Surrogate-model predictions for known or invented materials (not first-principles results).

Calculations on Nd$_{3}$O$_{7}$Se [Pm, no. 6] with ML-r2SCAN shifted to the HSE06 gap yield a refractive index in the long-wavelength limit of 2.1. Calculations on As$_{4}$Cs$_{3}$NaO$_{12}$Zr$_{2}$ [P2$_{1}$2$_{1}$2$_{1}$, no. 19] with ML-r2SCAN shifted to the HSE06 gap yield a refractive index in the long-wavelength limit of 1.8.